At the ML-DFT-r2SCAN level, orthorhombic TiZrS3 (Cmcm) shows an ε″ (interband, 2 eV) of 6.42. According to ML-DFT-r2SCAN, Nb4VFe4PtW4 (I4/mmm) has a C12 of 163 GPa. According to ML-DFT-r2SCAN, Ce2O2(O2) (C2/m) (at 300 K) has a four-phonon scattering as a percentage of all scattering of heat-carrying phonons of 4.19. According to ML-r²SCAN+rVV10, the NbC(110) (rock salt structure)–CuZn(110) interface (remark: this method failed a lab check) has an equilibrium wetting angle θeq of 9 °. According to ML-r²SCAN+U, orthorhombic AgMnF3 (Pnma) has a bulk modulus under hydrostatic loading of 80 GPa. According to ML-r²SCAN+U, orthorhombic Fe2W2O9 (Cmc21) has a calculated density of 5.82 g/cm³. According to ML-DFT-HSE06, orthorhombic Ca7Al2B4Te2S12O2 (Ama2) has an estimated Eg^SOC of 2.90 eV. According to ML-DFT-PBEsol, Cu24Al7Sn (Imm2) has a calculated density of 7.82 g/cm³. At the ML-DFT-r2SCAN level, monoclinic Pd8Ba2Sb (C2/m) shows a −ε′/ε″ (633 nm) of 0.11. According to ML-r²SCAN+rVV10, hexagonal SrDy2Ge34Te8 (P63) has an electron effective mass along [001] of 0.44 m₀. According to ML-DFT-r2SCAN, cubic Zr3TlC (Pm-3m) has a density of states at the Fermi energy of 0.566 per eV per atom. According to ML-r²SCAN+rVV10, melt-quenched amorphous Ga26Ge18Se56 (at.%) (remark: a learned potential made the glass) has an average nearest-neighbor bond length of 2.465 Å.